Values estimated by a neural network for possibly hypothetical materials (not simulated directly):

| compound | symmetry | system | theory | remark | result |
|---|---|---|---|---|---|
| interface between largely disordered Ta₃Sr and ZrO₂, interfacial oxygen 7 nm⁻² | - | - | ML-r²SCAN | a learned potential made the glass | ideal work of separation with unrelaxed surfaces 3.13 J/m2 |
| Hf₃Y₂CN₄ | R3̄m | - | ML-r²SCAN | - | predicted electronic band gap 0.00 eV |
| CdBeO₂ (cadmium beryllium oxide) | I4̄2d | - | ML-GW (G0W0@r2SCAN) | - | predicted electronic band gap 3.35 eV |
| NiAl(110)–Ga₂O₃(100) (β-gallia structure) interface | - | - | ML-r2SCAN+rVV10 with HSE06 band edges | - | electron injection barrier 0.29 eV |
| Fe₄Hf₂O₇F₅ | Pmn2₁ | - | ML-HSE06 | - | predicted electronic band gap 1.48 eV |
| ZnIn₂F₈ (zinc indium fluoride) | C2/m | - | ML-r2SCAN+U | - | predicted electronic band gap 3.94 eV |
| interface between crystalline IrRu and HfSiO₄, interfacial oxygen 7 nm⁻² | - | - | ML-r²SCAN | a learned potential made the glass | ideal work of separation with unrelaxed surfaces 0.75 J/m2 |
| GdCuO₂ (gadolinium copper oxide) | R3̄m | - | ML-r2SCAN and HSE06 | - | static relative permittivity 10.6 |
| AlSiH(021) surface | Cmcm | - | ML-r²SCAN | - | electron work function 4.41 eV |
| glassy Zr₀.₅₉La₀.₄₁O₁.₇₉₅ | - | - | ML-r2SCAN+rVV10 | a learned potential made the glass | formation energy E_f -3.72 eV per atom |
| glassy Al₀.₄₄Y₀.₃₆Ga₀.₂O₁.₅ | - | - | an ML model of a learned potential | - | dens. 4.10 g/cm^3 |
| monolayer MoS2 on Ru(10-11) | - | - | ML-r2SCAN+rVV10 | - | work of separation without relaxation 1.86 J/m2 |
| NaLi2BiO3 | P21/c | (100) surface | ML-r²SCAN | - | ionisation energy 4.82 eV |
| Pt₂InTe₃ (platinum indium telluride) | P3̄m1 | (112̄0) facet | ML-r²SCAN | - | E_surf 0.53 J/m2 |
| Th5Pb3Ge | P63/mcm | (10-10) surface | ML-RPBE | - | RPBE ΔE_ads(*H) -0.63 eV |
| Cs₆K₄Th₅Te₁₅ (cesium potassium thorium telluride) | P1̄ | (011) facet | ML-r2SCAN+rVV10 | - | ionisation energy 4.00 eV |